| formula | symmetry | system | theory | remark | result |
|---|---|---|---|---|---|
| Ir(001)/Co2Si-type Ni<sub>2</sub>Si(100) interface | - | - | ML-r²SCAN+rVV10 | this method failed a lab check | work of interfacial separation per unit area 4.7 J m⁻² |
| (110)-oriented Zn<sub>2</sub>PtN<sub>2</sub> surface | I4/mmm | - | ML-r²SCAN | - | specific surface energy 0.6 J m⁻² |
| Sr<sub>4</sub>Ta<sub>5</sub>Al<sub>12</sub>In<sub>2</sub>Pt<sub>6</sub> | C2/m | - | ML-r²SCAN, from the Fermi surface | - | direction-averaged plasma frequency 2.6 eV |
| Ca<sub>2</sub>SF<sub>2</sub> | P-3m1 | - | ML-r²SCAN+rVV10 | - | hole eff. mass 1.6 m0 |
| Rb<sub>2</sub>K<sub>2</sub>OBr<sub>2</sub> | I4/mmm | - | ML-r²SCAN+rVV10 | - | shear modulus of elasticity 9 GPa |
| (001)-oriented potassium tetraselenotungstate surface | Pnma | - | ML-r²SCAN+rVV10 | - | ionization energy 5.0 eV |
| YNbPbB<sub>3</sub> | P-6m2 | neutral Y-site vacancy, Y-rich limit | ML-r²SCAN | - | formation energy 3.4 eV |
| Sc(0001)/TaN(11−20) (ε-TaN type) interface | - | - | ML-r²SCAN+rVV10 | this method failed a lab check | work of interfacial separation per unit area 4.0 J m⁻² |